Note: every value here is a machine-learned estimate of the named method's result; none was calculated or measured. Some random noise has been added.

The table lists the estimated r²SCAN+rVV10 work of separation after relaxation for the interface between Bi(0001) and Sc-terminated ScB2(0001) containing sulfur at a coverage of 1.57 ML (remark: this method has passed no lab check, and failed one on pairs that react) as 0.5 J/m2.
Estimated HSE06 hybrid DFT total binding energy (energy released on assembling the neutral cluster from isolated neutral defects) for a single BeN3V defect in diamond-cubic Ge (Fd3̄m): 5.7 eV.
For the B-Fe pair (B_{Si}–Fe_{i}) in zinc-blende Si0.5Ge0.5 (modeled as an ordered alloy), we find the estimated HSE06 hybrid DFT binding energy of the complex (neutral defects, positive = bound) to be about 1.1 eV.
Going by estimated r2SCAN meta-GGA, the segregation energy (final minus initial energy as the dopant leaves the semiconductor interior for the best interface site) for the Mn_i defect where ZrW2 (relaxed from COD 1540828) meets Si(111) (remark: an idealized interface) should be -2.3 eV.
For a system consisting of interstitial zirconium attached to the SV complex in diamond-cubic Ge (remark: all defects neutral), the estimated HSE06 hybrid DFT binding energy of the added interstitial is about 3.2 eV.
The estimated r²SCAN+rVV10 interfacial work of separation for a layer of Cu(111) on a substrate of YTaO4(010) with 13.0 atoms of oxygen per square nanometre sandwiched between them (remark: this method failed a lab check: a work of adhesion's change between two substrates) is 0.3 J/m2.
Within the estimated HSE06 hybrid DFT approximation, the binding energy (positive if they attract) (between neutral defects) for the complex formed by a strontium vacancy defect and vanadium replacing titanium in tetragonal SrTiO3 (I4/mcm) takes the value about 2.51 eV.
With the estimated r2SCAN meta-GGA functional, the relaxed separation work (lower of the values for leaving the impurity on the film or on the substrate) for WSi2(101) covered first with an amount of boron equivalent to 0.81 ML and then with CuAu(101) (remark: not checked against measurements) works out to 1.72 J/m2.
For ThO2(110) covered first with boron at 0.31 monolayer coverage and then with TiN(001) (remark: this method failed a lab check: a work of adhesion's change between two substrates), the estimated r²SCAN+rVV10 relaxed film-substrate work of separation is about 0.97 J/m2.
Result for TiAl(101) on Hf-terminated SrHfO3(010) with 5.5 atoms/nm² of carbon where the two meet (remark: this method failed a lab check: a work of adhesion's change between two substrates), estimated r²SCAN+rVV10 level, relaxed separation work (lower of the values for leaving the impurity on the film or on the substrate): 1.4 J/m2.
Our estimated r²SCAN+rVV10 estimate of the relaxed interfacial work of separation for NaF(001) covered first with fluorine impurities at 8.8e14 cm⁻² and then with CuAu(101) (remark: this method failed a lab check: a work of adhesion's change between two substrates) is 0.62 J/m2.
The estimated HSE06 hybrid DFT data give the binding energy of the complex (neutral defects, energy cost of separating the pair) for the Ag(Ge)-Coᵢ complex in Ge as about 1.3 eV.
With the estimated r2SCAN meta-GGA functional, the interface segregation energy (lowest-energy interface site minus semiconductor bulk site) for phosphorus at a site normally held by Si at the interface that SiGe(001) forms with a-Hf0.7Al0.3O1.59N0.18 (remark: an idealized interface; a learned potential made the glass) works out to -0.65 eV.
We consider the Hf–S complex (Hfᵢ–S_Sb) in GaSb-I, for which the estimated HSE06 hybrid DFT E_bind (neutral defects, energy cost of separating the pair) is 0.8 eV.
Result for the Nb-Hf pair (Nb_i–Hf_Ga) in CuAu-type In0.5Ga0.5As (ordered alloy structure), estimated HSE06 hybrid DFT level, association energy (isolated defects minus complex) for neutral defects: 0.74 eV.
The estimated r²SCAN+rVV10 work of separation (relaxed, with the impurity staying on whichever surface gives the lower energy) for Co(0001) in contact with YOF(0001) across an interface containing aluminum at 1/4 monolayer coverage (remark: this method failed a lab check: a work of adhesion's change between two substrates) is about 0.77 J/m2.
